amorphous 72.6ZrO<sub>2</sub>–27.4Y<sub>2</sub>O<sub>3</sub> (mol%) | ML-DFT (r2SCAN) (remark: a learned potential made the glass) | static dielectric constant 21.8
amorphous Al<sub>0.54</sub>Ti<sub>0.32</sub>Sr<sub>0.14</sub>O<sub>0.393</sub>N<sub>0.798</sub> | ML-DFT (r2SCAN) (remark: a learned potential made the glass) | static dielectric constant 15.5
amorphous Si67Mg33 oxynitride with 40% N | ML-DFT (r2SCAN) (remark: a learned potential made the glass) | static dielectric constant 8.0
amorphous H<sub>46</sub>C<sub>32</sub>Hf<sub>15</sub>O<sub>7</sub> (ρ = 2.254 g/cm³) | ML-DFT (r2SCAN) (remark: a learned potential made the glass) | static dielectric constant 11.0
amorphous Si<sub>0.63</sub>La<sub>0.37</sub>O<sub>1.32</sub>N<sub>0.33</sub> | ML-DFT (r2SCAN) (remark: a learned potential made the glass) | static dielectric constant 12.8
amorphous Mg51Hf49 oxide | ML-DFT (r2SCAN) (remark: a learned potential made the glass) | static dielectric constant 15.5
amorphous Ge<sub>36</sub>Si<sub>23</sub>Se<sub>23</sub>Te<sub>18</sub> | ML-DFT (r2SCAN) (remark: a learned potential made the glass) | static dielectric constant 16.3
amorphous 85.1ZrO<sub>2</sub>–14.9Nb<sub>2</sub>O<sub>5</sub> (mol%) | ML-DFT (r2SCAN) (remark: a learned potential made the glass) | static dielectric constant 24.1
amorphous Si74N12C11H3 at 2.353 g/cm³ | ML-DFT (r2SCAN) (remark: a learned potential made the glass) | static dielectric constant 16.1
amorphous Ag<sub>60</sub>Sb<sub>27</sub>Se<sub>13</sub> | ML-DFT (r2SCAN) (remark: a learned potential made the glass) | static dielectric constant 25.8
amorphous 72.6SiO<sub>2</sub>–21K<sub>2</sub>O–3.2B<sub>2</sub>O<sub>3</sub>–3.2Na<sub>2</sub>O (mol%) | ML-DFT (r2SCAN) (remark: a learned potential made the glass) | static dielectric constant 5.70
amorphous 94.2TiO<sub>2</sub>–5.8Bi<sub>2</sub>O<sub>3</sub> (mol%) | ML-DFT (r2SCAN) (remark: a learned potential made the glass) | static dielectric constant 33.2